Approximate values from a learned model for real and hypothetical materials (not calculations).

At the ML-DFT-r2SCAN level, La4MgRu (space group F-43m) shows a unscreened plasma energy of free electrons of 1.4 eV.
At the ML-DFT-r2SCAN level, Mg3Zn4B2 (space group P2/m) shows a unscreened plasma energy of free electrons of 6.1 eV.
According to ML-DFT-r2SCAN, ZrHf₄Sc₃N₈ (space group R3̄m, no. 166) has a unscreened plasma energy of free electrons of 6.6 eV.
According to ML-DFT-r2SCAN, ZnAuCuV (space group Pmmm, no. 47) has a unscreened plasma energy of free electrons of 4.3 eV.
At the ML-DFT-r2SCAN level, Ag2GaHf (space group P4/mmm) shows a unscreened plasma energy of free electrons of 5.8 eV.
At the ML-DFT-r2SCAN level, Ba3Mg7Rh4 (space group C2/m) shows a unscreened plasma energy of free electrons of 2.9 eV.
According to ML-DFT-r2SCAN, Y2RhGe3 (space group P63/mmc) has a unscreened plasma energy of free electrons of 2.8 eV.
According to ML-DFT-r2SCAN, Pd₉Cu₆Zn₃MnZr₉ (space group Cm, no. 8) has a unscreened plasma energy of free electrons of 2.4 eV.
At the ML-DFT-r2SCAN level, Ca2Ir3PdGa4 (space group P4/mmm) shows a unscreened plasma energy of free electrons of 4.1 eV.
According to ML-DFT-r2SCAN, TaAg (space group Pm3̄m, no. 221) has a unscreened plasma energy of free electrons of 5.8 eV.
At the ML-DFT-r2SCAN level, AlSr₈ (space group I4/mmm, no. 139) shows a unscreened plasma energy of free electrons of 2.1 eV.
According to ML-DFT-r2SCAN, Ir₂VSi₂ (space group P4/nmm, no. 129) has a unscreened plasma energy of free electrons of 3.0 eV.
At the ML-DFT-r2SCAN level, Pd₁₂Mn₂Cs₉Se₂₀ (space group I4/m, no. 87) shows a unscreened plasma energy of free electrons of 1.2 eV.
At the ML-DFT-r2SCAN level, IrMg₈As₂ (space group C2/m, no. 12) shows a unscreened plasma energy of free electrons of 3.2 eV.
At the ML-DFT-r2SCAN level, Al₃AgCu₄La₂ (space group P4̄m2, no. 115) shows a unscreened plasma energy of free electrons of 4.2 eV.
At the ML-DFT-r2SCAN level, Zn₃Cu (space group I4/mmm, no. 139) shows a unscreened plasma energy of free electrons of 9.2 eV.